Estimates for ideal, clean interfaces

| crystal | functional | remark | work of separation [J m⁻²] |
|---|---|---|---|
| BeF2(10-10) (P3121) with a Pd7Se2(001) (P21/c) overlayer | surrogate r2SCAN+rVV10 | this method failed a lab check: work of separation | 0.48 |
| Sr4P2O(101) (I4/mmm) with an AlN(11-20) (P63mc) overlayer | surrogate r2SCAN+rVV10 | - | 1.55 |
| Na(110) (Im-3m) with a La2BiO2(103) (I4/mmm) overlayer | surrogate r2SCAN+rVV10 | - | 0.66 |
| LiPd(10-11) (P-6m2) with a Cu2SnTe3(121) (Imm2) overlayer | surrogate r2SCAN+rVV10 | - | 1.83 |